Machine-learning estimates, not calculations

{"formula": "C2/m Gd3BiO3(100) on I4/mmm Sr2ZnN2(001)", "xc": "ML-predicted r²SCAN+rVV10", "work of separation W_sep [J m⁻²]": 1}
{"formula": "vanadium(110)/titanium disilicide (111) (C54 type) interface", "xc": "ML-predicted r²SCAN+rVV10", "remark": "this method has passed no lab check, and failed one on pairs that react", "work of separation W_sep [J m⁻²]": 4.2}